# Machine-learning estimates for possibly hypothetical materials (not first-principles results)

ZnGeAs₂P₂ [P6₅22], neutral Ge vacancy, Ge-rich by ML-r2SCAN meta-GGA => energy of formation 1.42 eV